{"compound": "Zn₃SeO₆", "space_group": "C2/c", "method": "ML-r2SCAN", "κL (avg., isotopically pure, 300 K, r2SCAN-BTE) [W/mK]": 3.3}